Surrogate-model predictions

{"compound": "diamond-cubic germanium", "system": "complex of a nitrogen interstitial and a single vacancy (N_i–V_Ge)", "method": "ML-hybrid DFT (HSE06)", "complex binding energy for n-type limit, EF = Ec (isolated defects minus complex) [eV]": 1.57}
{"compound": "GaP", "space_group": "F-43m", "system": "N migration by the interstitial mechanism, zinc-blende, charge 0", "method": "ML-predicted hybrid DFT (HSE06)", "migration barrier [eV]": 1.43}
{"compound": "rutile titanium(IV) oxide", "space_group": "P42/mnm", "system": "complex of a nitrogen interstitial and fluorine substituting for oxygen (N_i–F_O)", "method": "surrogate hybrid DFT (HSE06)", "complex binding energy for neutral defects (isolated defects minus complex) [eV]": 1.23}
{"compound": "alpha-quartz silicon(IV) oxide", "space_group": "P3221", "system": "complex of zinc substituting for silicon and carbon substituting for silicon (Zn_Si–C_Si)", "method": "ML-predicted hybrid DFT (HSE06)", "complex binding energy for (C_Si–Zn_Si)^{0} formed from C_Si^{0} + Zn_Si^{0} (isolated defects minus complex) [eV]": 1.32}
{"compound": "zinc-blende carborundum", "system": "complex of a hydrogen interstitial and chromium substituting for carbon (H_i–Cr_C)", "method": "estimated hybrid DFT (HSE06)", "remark": "shallow levels aren't counted", "donor level (+/0) above Ev [eV]": 1.71}
{"compound": "germanium(IV) oxide (GeO2)", "space_group": "P3121", "system": "migration of the Te_O–V_O pair, α-quartz, doubly positive", "method": "ML-predicted DFT (r2SCAN)", "migration barrier [eV]": 3.07}
{"compound": "zinc-blende GaAs", "space_group": "F-43m", "system": "Cl on As's site next to Si on Ga's site", "method": "estimated hybrid DFT (HSE06)", "complex binding energy for (Cl_As–Si_Ga)^{-} formed from Cl_As^{0} + Si_Ga^{+} + 2 e⁻ (isolated defects minus complex) [eV]": 0.59}
{"compound": "monoclinic HfO2", "space_group": "P21/c", "system": "Cd on Hf's site next to Li on Hf's site", "method": "ML-hybrid DFT (HSE06)", "complex binding energy for (Cd_Hf–Li_Hf)^{+} formed from Cd_Hf^{0} + Li_Hf^{+} (isolated defects minus complex) [eV]": 0.95}
{"compound": "hexagonal lanthanum sesquioxide", "system": "complex of selenium substituting for oxygen and boron substituting for lanthanum (Se_O–B_La)", "method": "ML-predicted hybrid DFT (HSE06)", "remark": "shallow levels aren't counted", "transition level (4+/2+) above Ev [eV]": 1.37}
{"compound": "θ-Al2O3", "space_group": "C2/m", "system": "B on Al's site next to Te on O's site", "method": "ML-hybrid DFT (HSE06)", "complex binding energy for neutral defects (isolated defects minus complex) [eV]": 1.26}
{"compound": "indium gallium zinc oxide (InGaZnO4)", "space_group": "P2/m", "system": "complex of a native oxygen interstitial and magnesium substituting for zinc (O_i–Mg_Zn), modeled as an ordered alloy", "method": "ML-hybrid DFT (HSE06)", "remark": "shallow levels aren't counted", "transition level (0/2-) above Ev [eV]": 2.69}
{"compound": "BeO", "space_group": "P63mc", "system": "Te migration by the interstitial mechanism, wurtzite, charge 0", "method": "ML-predicted hybrid DFT (HSE06)", "migration barrier [eV]": 1.5}
{"compound": "diamond cubic elemental silicon", "system": "complex of a copper interstitial and substitutional titanium (Cu_i–Ti_Si)", "method": "ML-hybrid DFT (HSE06)", "complex binding energy for EF = Ev + Eg/2 (isolated defects minus complex) [eV]": 0.27}
{"compound": "wurtzite aluminium nitride", "system": "complex of a sodium interstitial and a nitrogen-site vacancy (Na_i–V_N)", "method": "ML-estimated hybrid DFT (HSE06)", "remark": "shallow levels aren't counted", "donor level (+/0) above Ev [eV]": 3.63}
{"compound": "ZrSiO4", "space_group": "I41/amd", "system": "F on O's site next to Hf on Si's site", "method": "estimated hybrid DFT (HSE06)", "remark": "shallow levels aren't counted", "transition level (+/-) above Ev [eV]": 5.29}
{"compound": "beta-Ga2O3", "space_group": "C2/m", "system": "Ti on Ga's site next to interstitial H", "method": "ML-estimated hybrid DFT (HSE06)", "complex binding energy for neutral defects (isolated defects minus complex) [eV]": 0.02}
{"compound": "monoclinic zirconium(IV) oxide", "space_group": "P21/c", "system": "complex of strontium substituting for zirconium and lutetium substituting for zirconium (Sr_Zr–Lu_Zr)", "method": "estimated hybrid DFT (HSE06)", "remark": "shallow levels aren't counted", "acceptor level (0/-) above Ev [eV]": 0.83}
{"compound": "hafnium zirconate (HfZrO4)", "space_group": "Pc", "system": "complex of a chromium interstitial and gallium substituting for zirconium (Cr_i–Ga_Zr), modeled as an ordered alloy", "method": "estimated hybrid DFT (HSE06)", "complex binding energy for (Ga_Zr–Cr_i)^{3+} formed from Ga_Zr^{-} + Cr_i^{4+} (isolated defects minus complex) [eV]": 1.8}
{"compound": "zirconium(III) nitride (ZrN)", "space_group": "Fm-3m", "system": "migration of the Al_N–V_N pair, rock-salt", "method": "estimated DFT (r2SCAN)", "migration barrier [eV]": 4.07}
{"compound": "cubic diamond (carbon)", "system": "complex of a manganese interstitial and substitutional nitrogen (Mn_i–N_C)", "method": "surrogate hybrid DFT (HSE06)", "remark": "shallow levels aren't counted", "donor level (+/0) below Ec [eV]": 2.07}
{"compound": "zinc-blende CdTe", "space_group": "F-43m", "system": "W on Cd's site next to interstitial H", "method": "ML-hybrid DFT (HSE06)", "complex binding energy for (W_Cd–H_i)^{+} formed from W_Cd^{0} + H_i^{+} (isolated defects minus complex) [eV]": 0.57}
{"compound": "wurtzite gallium mononitride", "space_group": "P63mc", "system": "complex of yttrium substituting for gallium and carbon substituting for gallium (Y_Ga–C_Ga)", "method": "estimated hybrid DFT (HSE06)", "complex binding energy for p-type limit, EF = Ev (isolated defects minus complex) [eV]": 0.79}
{"compound": "zincite (zinc monoxide)", "system": "complex of a native zinc interstitial and arsenic substituting for zinc (Zn_i–As_Zn)", "method": "estimated hybrid DFT (HSE06)", "remark": "shallow levels aren't counted", "double donor level (2+/+) above Ev [eV]": 2.11}
{"compound": "h-boron nitride", "system": "complex of a lithium interstitial and a boron-on-nitrogen antisite (Li_i–B_N)", "method": "surrogate hybrid DFT (HSE06)", "complex binding energy for (B_N–Li_i)^{-} formed from B_N^{2-} + Li_i^{+} (isolated defects minus complex) [eV]": 3.41}